Q: What does ML-r²SCAN give for a Lu/In2AsP (110) Schottky junction?
A: The interface energy is -3.52 J m⁻².

Task: estimate the ML-r²SCAN result for a LaSi2/InP (100) Schottky junction.
Answer: interface energy -0.35 J m⁻²

Q: What does ML-r²SCAN give for a CoAl/InP (100) Schottky junction?
A: The interface energy is 1.17 J m⁻².

Task: estimate the ML-r²SCAN result for an ErAs/GaSb (100) Schottky junction.
Answer: interface energy 0.74 J m⁻²

Q: What does ML-r²SCAN give for a ScCo/Si (100) Schottky junction?
A: The interface energy is -0.12 J m⁻².

Task: estimate the ML-r²SCAN result for a LaS/AlGaAs2 (001) Schottky junction.
Answer: interface energy 0.38 J m⁻²

Task: estimate the ML-r²SCAN result for a Co/3C-SiC (110) Schottky junction.
Answer: interface energy 2.78 J m⁻²

Q: What does ML-r²SCAN give for a Sc3Si5/ZnO (0001) Schottky junction?
A: The interface energy is -4.64 J m⁻².